compound, space group, system, functional, remark, valence band maximum below the vacuum level [eV]
Rb3Nb2Cl9, P63/mmc, "(0001) surface, from the bulk band edges", ML-r2SCAN+rVV10, -, 4.40
RbNiPuS₃, "Cmcm, no. 63", "(1 1 0) surface, from the bulk band edges", ML-HSE06 hybrid DFT, -, 4.70
Sc₂AlN₃, "P-3m1, no. 164", "(11-20) surface, from the bulk band edges", ML-r2SCAN+rVV10, -, 3.92
Cs4ScAlZnSe2O10, C2, "(111) surface, from the bulk band edges", ML-HSE06 hybrid DFT, -, 5.30
CsY(NH2)4, C2/c, "(010) surface, from the bulk band edges", ML-HSE06 hybrid DFT, -, 4.71
NiSiF₆, "P-31c, no. 163", "(11-23) surface, from the bulk band edges", ML-r2SCAN+U, -, 10.10
Ca₂DyFe₃O₈, "P4/mmm, no. 123", "(1 0 1) surface, from the bulk band edges", ML-r2SCAN+U, 4f levels left out, 4.51
Ba₂MgB₆O₁₂, "C2/m, no. 12", "(1 1 -2) surface, from the bulk band edges", ML-HSE06 hybrid DFT, -, 7.60